Within ML-r²SCAN, the (101) surface of KY4Ga5 (Cmcm) is found to have a specific surface energy of 0.85 J/m². Within ML-r2SCAN+rVV10, a (10$\bar{1}$) slab of GaCdAgS$_3$ (Cm) is found to have a specific surface energy of 0.56 J/m².